{"formula": "CdAs2", "sg": "P43212", "case": "substitutional Te on the As site, under the most favorable growth conditions for the defect", "xc": "ML-r²SCAN with HSE06 band edges", "remark": "further charges may be stable", "formation energy with Fermi level at valence band top (charge +1) [eV]": 0.18}
{"formula": "La2Rh3PdGe4", "sg": "P-4m2", "xc": "ML-r²SCAN", "sunlight absorbed by an opaque piece [%]": 40.8}
{"formula": "LaFe6Ge6", "sg": "P6/mmm", "xc": "ML-r²SCAN", "reflectance (633 nm) [%]": 53.2}
{"formula": "MgHfZr", "sg": "P4/nmm", "xc": "ML-r²SCAN", "interband ε2 (3 eV)": 13.4}
{"formula": "Ge2SiS4", "sg": "P21/c", "case": "H interstitial defect, under the most favorable growth conditions for the defect", "xc": "ML-r²SCAN+rVV10 with HSE06 band edges", "remark": "further charges may be stable", "formation energy with Fermi level at valence band top (charge -1) [eV]": 3.02}
{"formula": "La3NdEuY3O12", "sg": "P42/mmc", "case": "300 K", "xc": "ML-r²SCAN", "lattice thermal conductivity [W/(m K)]": 3.26}
{"formula": "Mo(111) deposited on Mg(0001)", "xc": "ML-r²SCAN+rVV10", "contact potential [eV]": 0.20}
{"formula": "Lu2CaO4", "sg": "P63/mmc", "xc": "ML-r²SCAN", "volume [Å³/atom]": 14.0}